Output of a DFT surrogate for materials that may not exist:

Q: What does ML-DFT-r2SCAN give for a (100)-oriented surface of SnRuSe (P2_1/c)?
A: The electron work function is 4.67 eV.